Surrogate-model predictions

With surrogate HSE06, we obtain for substitutional nitrogen on the oxygen site paired with substitutional sodium on the germanium site (N_O–Na_Ge) in rutile GeO2 (space group P4_2/mnm, No. 136) an E_b (N_O[0] + Na_Ge[−2] ⇌ (N_O-Na_Ge)[−2], energy released on pairing) of 0.35 eV. With ML-estimated HSE06, we obtain for Ag on B's site next to C on B's site in h-BN (space group P63/mmc) an E_b (Fermi level in the middle of the gap, energy released on pairing) of 2.65 eV. With surrogate HSE06, we obtain for substitutional titanium on the hafnium site paired with substitutional tungsten on the zirconium site (Ti_Hf–W_Zr) in HfZrO4 (space group Pc, No. 7) (atomically ordered alloy) an E_b (Ti_Hf[−2] + W_Zr[−3] ⇌ (Ti_Hf-W_Zr)[−5], energy released on pairing) of -0.53 eV. With ML-predicted HSE06, we obtain for substitutional copper on the titanium site paired with a chlorine interstitial defect (Cu_Ti–Cl_i) in tetragonal SrTiO3 (space group I4/mcm, No. 140) an E_b (Fermi level at the conduction band minimum, energy released on pairing) of -1.57 eV.